ML estimates for known or invented materials.

Calculations on a neutral C vacancy in Be3GaC2 (P63/mmc) (C-rich) with ML-r²SCAN yield a net moment change of 0.00 Bohr magnetons.